Values estimated by a neural network for materials that may not exist:

ML-r²SCAN run on amorphous nickel-tungsten-lanthanum (67 at.% Ni, 21 at.% W and 12 at.% La) (remark: a learned potential made the glass) finished: mass per unit volume = 10.92 g/cm^3
ML-r²SCAN+rVV10 run on amorphous Ni28Al25Si24W23 oxynitride with 29% N (remark: a learned potential made the glass) finished: mass per unit volume = 4.95 g/cm^3
ML-r²SCAN+rVV10 run on amorphous Y57Nb21La16Al6 oxide (remark: a learned potential made the glass) finished: mass per unit volume = 5.28 g/cm^3
ML-r²SCAN+rVV10 run on amorphous In31.7Si5.4W1.1O61.8 (remark: a learned potential made the glass) finished: mass per unit volume = 6.32 g/cm^3
ML-r²SCAN run on amorphous copper-tungsten-phosphorus (77 at.% Cu, 21 at.% W and 2 at.% P) (remark: a learned potential made the glass) finished: mass per unit volume = 11.47 g/cm^3
ML-r²SCAN+rVV10 run on amorphous P15.7Nb9.6Si3.8O70.9 (remark: a learned potential made the glass) finished: mass per unit volume = 3.17 g/cm^3
ML-r²SCAN+rVV10 run on amorphous In26.8Mg9.1Pb7.4O56.7 (remark: a learned potential made the glass) finished: mass per unit volume = 6.59 g/cm^3
ML-r²SCAN+rVV10 run on amorphous As24Ge11Se55Nb10 (remark: a learned potential made the glass) finished: mass per unit volume = 4.46 g/cm^3
ML-r²SCAN+rVV10 run on amorphous Bi28.1Zr6.5Ti3.4O62 (remark: a learned potential made the glass) finished: mass per unit volume = 7.68 g/cm^3
ML-r²SCAN+rVV10 run on amorphous Hf19.5Al6.5Y5.8La4.3O63.9 (remark: a learned potential made the glass) finished: mass per unit volume = 7.47 g/cm^3
ML-r²SCAN+rVV10 run on amorphous Fe74Y26 oxide (remark: a learned potential made the glass) finished: mass per unit volume = 5.24 g/cm^3
ML-r²SCAN+rVV10 run on amorphous Zr23.5Hf5.2Nb3.9O67.3 (remark: a learned potential made the glass) finished: mass per unit volume = 6.08 g/cm^3